Task: estimate the ML-r²SCAN+rVV10 result for a dilute Y solute in elemental bismuth-II.
Answer: enthalpy of dissolution of the solute from its elemental form -1.32 eV

Q: What does ML-r2SCAN meta-GGA give for a dilute In solute in niobium metal (Nb)?
A: The enthalpy of dissolution of the solute from its elemental form is -0.33 eV.